Predictions of a model fitted to DFT for known or invented materials (not calculations):

La3Sc2AlO9 (C2/c) was studied in ML-r²SCAN+U and HSE06, where its electronic permittivity equals 4.24.
Within ML-DFT-r2SCAN, the (110) surface of SrCl2 (P42/mnm) is found to have an ionization potential of 7.55 eV.
Within ML-r²SCAN+rVV10, AgBiRuO4 (P1) is found to have an estimated band gap of 0.09 eV.
LaScO3/LaGa0.75Sc0.25O3 on YInO3(001) was studied in an ML model of a dielectric-dependent hybrid with spin–orbit coupling (remark: this method failed a lab check), where its electron barrier from the first layer into the second equals 0.11 eV.